# Values estimated by a neural network for materials that may not exist (not calculations)

ML-r2SCAN+rVV10 predicts that Zr$_{2}$AsP$_{2}$ (R$\bar{3}$m) has a G-modulus of 34 GPa.